# ML estimates for materials that may not exist

ML-r2SCAN+rVV10 with HSE06 band edges predicts that an arsenic vacancy defect (Vac_As) in AlCs3As2 (P2_1/c, monoclinic) (Δμ at the growth limit of lowest defect ΔHf) (remark: further charges may be stable) has a defect formation energy E^f for a mid-gap Fermi level of 0.68 eV.
ML-r²SCAN predicts that the (B_Te + Te_B) defect complex in Hf4BTe5 (C2/m, monoclinic) (charge: 0) has an E_f (close antisite pair) of 4.09 eV.
ML-r2SCAN with HSE06's shift gives amorphous tin-germanium-selenium (14 at.% Sn, 49 at.% Ge and 37 at.% Se) (remark: a learned potential made the glass; this method failed a lab check) a predicted E_Tauc of 0.51 eV.
ML-r2SCAN+rVV10 gives Cu(001) deposited on Mo-terminated MoC(0001) (remark: this method failed a lab check) an interface separation energy of 4.02 J m-2.
ML-r2SCAN+rVV10 predicts that amorphous Sb34Te53S13 (remark: a learned potential made the glass) has a mass density of 5.56 g/cc.
ML-r2SCAN+rVV10 predicts that a TiO(001) (C2/m)/Ge(100) (Fd-3m) stack, fit 2 (remark: this method failed a lab check) has a work of separation per unit area of 2.02 J m-2.
ML-r2SCAN-L gives Ga2Cu3Ti (P4/nmm, tetragonal) a predicted bandgap energy of 0.00 eV.
ML-r²SCAN predicts that Sn solute in Cu at 450 K has a Gibbs free energy of grain boundary segregation of -0.63 eV.
ML-r²SCAN predicts that MoSi2 on β-Ga2O3(001) has an interface energy per unit area of 1.72 J m-2.
ML-HSE06 gives the (010) surface of VB2S4 (C2/c) (from the bulk band edges) an E_vac − E_VBM of 6.02 eV.
ML-r2SCAN+D3 predicts that amorphous magnesium-gallium-sulfur (17 at.% Mg, 4 at.% Ga and 79 at.% S) (remark: a learned potential made the glass) has a formation energy per atom of -0.42 eV per atom.
ML-r²SCAN gives Ca2CuAu4Ga3 (P-4m2) an E_f of -0.53 eV per atom.
ML-r²SCAN gives HfTiGe (P-62m) a ρ(300 K) of 34.4 μΩ cm.
ML-r2SCAN+rVV10 predicts that the (As_Sb + Sb_As) defect complex in In4SbAs3 (P-43m, cubic) (charge: 0) has an E_f (close antisite pair) of -0.18 eV.
ML-r²SCAN predicts that Pd4RuTi5 (P4/mmm, tetragonal) has a predicted bandgap energy of 0.00 eV.
ML-r2SCAN+rVV10 with HSE06 band edges predicts that Ba3V2O8(0001) (R-3m) with an YOF(01-12) (R-3m) overlayer has a valence band offset (YOF relative to Ba3V2O8) of -0.95 eV.